Rough figures, taken from calculations and perturbed at random

4H-SiC, B_Si-Be_Si complex; approximate HSE06; energy of the -2/-3 transition above the valence band top 1.98 eV
monoclinic HfO2 (P21/c), Al on Hf's site next to Y on Hf's site; approximate HSE06; binding energy (positive if they attract) (Fermi level at the conduction band's bottom) -0.01 eV
θ-Al2O3, N at an O site paired with a vacant Al site; approximate HSE06 (remark: N_O–v_Al(+4) may not be converged; N_O–v_Al can rearrange into a lower defect); thermodynamic charge transition level (+4/+3) from the valence band 0.11 eV
α-quartz SiO2, As at a Si site paired with a vacancy on the O site; approximate HSE06 (remark: the host may rearrange around As_Si–v_O(+1)); ε(+1/0) − E_V 4.49 eV